Estimates for ideal, clean interfaces

Co2MnGa(110) (Fm-3m) on Cr3C2(001) (Pnma) | ML-r²SCAN+rVV10 | ideal work of separation 4.6 J/m^2
BP(110) (F-43m) on ZnF2(110) (P42/mnm) | ML-r²SCAN+rVV10 | ideal work of separation 1 J/m^2
PdCu3(100) (Pm-3m) on Na(100) (Im-3m) | ML-r²SCAN+rVV10 | ideal work of separation 1.5 J/m^2
RuAl(100) (Pm-3m) on CuAlS2(101) (I-42d) | ML-r²SCAN+rVV10 (remark: this method failed a lab check: work of separation) | ideal work of separation 2.9 J/m^2